ML-HSE06 hybrid DFT gives xenotime-type lanthanum orthophosphate an estimated band gap of 7.36 eV.

ML-HSE06 hybrid DFT gives Np2Bi3I2O15 [C2] an estimated band gap of 2.65 eV.

ML-HSE06 hybrid DFT gives TiGa15Bi8P8 [C2] an estimated band gap of 0.38 eV.

ML-HSE06 hybrid DFT predicts that BaSr2As4 [Fdd2] has an estimated band gap of 1.19 eV.